Machine-learning estimates for real and hypothetical materials (not first-principles results):

ML-r²SCAN run on YIr2 on InAs(110) finished: interface energy = 0.43 J/m²